These calculated values have been blurred a little, so none is exact.

For the interface of Si0.5Ge0.5 on Ge(001) (remark: the alloy is an ordered stand-in), the valence band offset (Si0.5Ge0.5 less Ge) at the approximate hybrid DFT (HSE06) level of theory is about 0.05 eV.
We consider the interface of Al0.5Ga0.5As grown on (001) GaAs, for which the approximate hybrid DFT (HSE06) valence band offset (Al0.5Ga0.5As less GaAs) is -0.1 eV.
The valence band offset (In0.5Ga0.5As less InP) that approximate hybrid DFT (HSE06) assigns to the interface of In0.5Ga0.5As grown on (001) InP is 0.3 eV.
Approximate DFT (r2SCAN) valence band offset (In0.5Al0.5As less In0.5Ga0.5As) for the interface of In0.5Al0.5As on In0.5Ga0.5As(001): about -0.4 eV.
The approximate hybrid DFT (HSE06) functional places the valence band offset (In0.25Ga0.75N less GaN) for the interface of In0.25Ga0.75N grown on (0001) GaN at about 0.32 eV.
Estimated valence band offset (Si0.75Ge0.25 less Si) for the interface between the Si0.75Ge0.25 film and the Si(001) substrate (remark: the alloy is an ordered stand-in) (approximate DFT (r2SCAN)): 0.21 eV.
If you need the valence band offset (Si0.75Ge0.25 less Si) for the interface of Si0.75Ge0.25 on Si(001) (remark: the alloy is an ordered stand-in), approximate DFT (r2SCAN) gives 0.3 eV.
In the approximate DFT (r2SCAN) description of the interface between the Si0.5Ge0.5 film and the Si(111) substrate (remark: the alloy is an ordered stand-in), the valence band offset (Si0.5Ge0.5 less Si) is about 0.37 eV.
Q: What is the approximate DFT (r2SCAN) valence band offset (Si0.5Ge0.5 less Si) for the interface between the Si0.5Ge0.5 film and the Si(001) substrate (remark: the alloy is an ordered stand-in)? A: 0.15 eV.
